Estimated by a model fitted to DFT

[ML-HSE06] LaAlO3, mobile interstitial N, q = +1, rhombohedral: activation energy for migration = 1.56 eV
[ML-predicted HSE06] HfZrO4 in Pc, vacancy of O next to interstitial Hf, an ordered alloy: binding energy (positive if they attract) (between neutral defects) = 1.69 eV